Surrogate-model predictions

## germanium, nearest-neighbor pair of a Zn_Ge substitution and a Cl_Ge substitution
surrogate HSE06 results
remark: shallow levels aren't counted
transition level above valence band (0/-1): 0.67 eV

## zinc-blende GaAs, Al on Ga's site next to Br on As's site
ML-estimated HSE06 results
remark: shallow levels aren't counted
energy of the +2/0 transition above the valence band top: 0.98 eV

## anatase TiO2, 1NN complex of Si substituting for Ti with the N-on-O substitution
ML-predicted HSE06 results
remark: shallow levels aren't counted
transition level above valence band (+7/+5): 1.37 eV

## zinc-blende InP, Ag-on-In substitution and the P vacancy side by side
surrogate HSE06 results
remark: shallow levels aren't counted
thermodynamic charge transition level (+1/-1) from the valence band: 0.71 eV